Surrogate-model predictions

| compound | symmetry | case | method | result |
|---|---|---|---|---|
| ZrSiO4 | I41/amd | one Fe atom in an interstitial position as a nearest neighbour of the B_Zr substitutional defect | estimated HSE06 | Fermi-level-dependent binding energy at mid-gap 1.97 eV |
| monoclinic HfO2 | - | C replacing a Hf atom paired with a Lu_Hf substitution | estimated HSE06 | binding energy (positive if they attract) (C_Hf(+1) + Lu_Hf(0) → C_Hf–Lu_Hf(+1)) 1 eV |
| HfZrO4 | Pc | P-on-Zr substitution directly beside Mg occupying one Hf site, an ordered alloy | estimated HSE06 | binding energy for all-neutral constituents 4.35 eV |
| C | Fd-3m | H_i defect in the first coordination shell of Bi at a site normally held by C | ML-predicted HSE06 | binding energy, neutral complex from neutral partners 2.04 eV |
| fluorite CeO2 | - | nearest-neighbor pair of a missing O atom and N at an O site | surrogate HSE06 | charge-conserving binding energy for N_O(+6) + v_O(+2) → N_O–v_O(+8) -0.92 eV |
| hexagonal La2O3 | - | As_La-Li_La pair | ML-estimated HSE06 | fixed-charge binding energy for As_La(+2) + Li_La(0) → As_La–Li_La(+2) 0.73 eV |
| 4H-SiC | - | single K interstitial as a nearest neighbour of N on the C sublattice | ML-predicted HSE06 | reaction energy gain for N_C(+1) + K_i(+1) → N_C–K_i(+2) -0.48 eV |
| quartz-type GeO2 | - | substitutional Mg on the Ge site directly beside N occupying one O site | ML-predicted HSE06 | binding energy (positive if they attract) (Mg_Ge(0) + N_O(+1) → Mg_Ge–N_O(+1)) 3.04 eV |
| SiGe, ordered as zinc blende (the real alloy is random) | - | As occupying one Si site adjacent to the Ni-on-Si substitution | estimated HSE06 | binding energy (positive if they attract) (Fermi level at the conduction band's bottom) 0.55 eV |
| rutile TiO2 | - | Li substituting for Ti in the first coordination shell of a single Ti interstitial | ML-predicted HSE06 | binding energy of the pair in charge state +3 1.08 eV |
| zinc-blende GaAs | F-43m | 1NN complex of Na substituting for Ga with C occupying one As site | ML-estimated HSE06 | binding energy for C_As(-1) + Na_Ga(0) → C_As–Na_Ga(-1) 0.4 eV |
| MgO | Fm-3m | Na replacing a Mg atom beside Cl substituting for O | ML-predicted HSE06 | fixed-charge binding energy (q = 0) 0.65 eV |
| rhombohedral LaAlO3 | - | substitutional Be on the Al site directly beside Re at a site normally held by Al | estimated HSE06 | binding energy of the pair in charge state +3 0.78 eV |
| wurtzite GaN | P63mc | In on Ga's site next to interstitial C | surrogate HSE06 | energy gain upon In_Ga(0) + C_i(+1) → In_Ga–C_i(+1) 0.02 eV |
| cubic Sc2O3 | Ia-3 | vacancy of Sc next to interstitial Mn | estimated HSE06 | stabilization energy of the pair in v_Sc(-3) + Mn_i(+1) → v_Sc–Mn_i(-2) 2.48 eV |
| monoclinic ZrO2 | P21/c | Na_Zr-H_i pair | estimated HSE06 | binding energy for Na_Zr(-1) + H_i(+1) → Na_Zr–H_i(0) 0.78 eV |
| CuAu-I ordered InGaAs2 | - | Mg on Ga's site next to Zr on In's site, an ordered alloy | ML-estimated HSE06 | binding energy in the neutral charge state 0.91 eV |
| beta-Ga2O3 | - | Ta on the Ga sublattice directly beside substitutional In on the Ga site | estimated HSE06 | energy released by the reaction In_Ga(0) + Ta_Ga(0) → In_Ga–Ta_Ga(0) 0.07 eV |
| silicon | - | interstitial Cr next to interstitial Na | surrogate HSE06 | reaction energy gain for Cr_i(+1) + Na_i(+1) → Cr_i–Na_i(+2) -0.18 eV |
| bixbyite In2O3 | Ia-3 | F interstitial with the Y_In substitutional defect as its nearest neighbour | ML-predicted HSE06 | energy gain upon Y_In(0) + F_i(+1) → Y_In–F_i(+1) 0.4 eV |
| wurtzite AlN | - | interstitial C atom and Mn occupying one Al site side by side | ML-estimated HSE06 | binding energy (positive if they attract) (Mn_Al(+1) + C_i(+2) → Mn_Al–C_i(+3)) 0.69 eV |
| zinc-blende GaSb | - | N interstitial paired with the In-on-Ga substitution at nearest-neighbour distance | ML-HSE06 | complex binding energy, In_Ga(0) + N_i(-1) → In_Ga–N_i(-1) 0.07 eV |
| InGaZnO4 | P2/m | O on the Zn sublattice immediately neighbouring a vacancy on the In sublattice, an ordered alloy | ML-estimated HSE06 | binding energy (positive if they attract) (O_Zn(+1) + v_In(0) → O_Zn–v_In(+1)) 1.1 eV |
| bulk 2H-WSe2 | - | Cl on Se's site next to Sr on W's site | estimated HSE06 | fixed-charge binding energy for Cl_Se(+1) + Sr_W(-2) → Cl_Se–Sr_W(-1) 1.7 eV |